Estimated by a model fitted to DFT

Compound	Functional	Remark	Result
P63/mmc C(0001) on Fd-3m SrPd2(111)	ML-r2SCAN+rVV10	-	ideal work of separation (W_sep) 0.78 J/m^2
cubic Li2Se(110) on top of cubic SrF2(110)	ML-r2SCAN+rVV10	-	ideal work of separation (W_sep) 0.89 J/m^2
orthorhombic Ag3Sn(001) on top of cubic Pb(111)	ML-r2SCAN+rVV10	-	ideal work of separation (W_sep) 1.27 J/m^2
tetragonal ZnSnP2(100) on top of tetragonal K2MgH4(001)	ML-r2SCAN+rVV10	-	ideal work of separation (W_sep) 0.31 J/m^2
hexagonal Ti2AlC(0001) on top of cubic AlP(110)	ML-r2SCAN+rVV10	this method failed a lab check: work of separation	ideal work of separation (W_sep) 3.1 J/m^2
monoclinic LuNbO4(010) on top of rhombohedral MgCN2(11-20)	ML-r2SCAN+rVV10	-	ideal work of separation (W_sep) 0.94 J/m^2
orthorhombic Ag3Sn(100) on top of monoclinic SrBiO3(011)	ML-r2SCAN+rVV10	this method failed a lab check: work of separation	ideal work of separation (W_sep) 0.94 J/m^2
cubic ZrW2(110) on top of cubic Cu15Si4(110)	ML-r2SCAN+rVV10	-	ideal work of separation (W_sep) 4.42 J/m^2
Zn(0001) bonded to SrF2(111) (fluorite type)	ML-r2SCAN+rVV10	this method failed a lab check: a work of adhesion's change between two substrates	separation work 0.32 J/m^2
tetragonal HfH2(101) on top of rhombohedral BaSiF6(11-20)	ML-r2SCAN+rVV10	this method failed a lab check: work of separation	ideal work of separation (W_sep) 0.45 J/m^2
orthorhombic PbZrO3(100) on top of orthorhombic Sc2Te3(001)	ML-r2SCAN+rVV10	-	ideal work of separation (W_sep) 0.67 J/m^2
tetragonal SrNb4O6(001) on top of tetragonal MgSiAs2(101)	ML-r2SCAN+rVV10	this method failed a lab check: work of separation	ideal work of separation (W_sep) 1.13 J/m^2